Estimates, from a fitted model

# ML-estimated melting point [kelvin]; ML-estimated bulk modulus B [GPa]; ML-estimated thermal conductivity κ [W/(m K)]; ML-estimated H_V [GPa]; ML-estimated Debye temperature [K]
ZnTiSeO2 (C2221), 1434, 89, 2.27, 4.4, 340
Nb5K3O14, 1619, 100, 2.06, 6.0, 424
FeCe2KI2Br7, 837, 17.8, 0.61, 1.0, 141
HfC0.679N0.291, 3833, 260, 44.3, 29, 548
AsBaSe3, 1034, 26.0, 0.69, 1.2, 178
K3DyCl6, 998, 16.8, 1.18, 0.48, 194
ZrI4, 707, 11.1, 0.75, 0.78, 113
GeFeB, 1288, 170, 13.2, 9, 513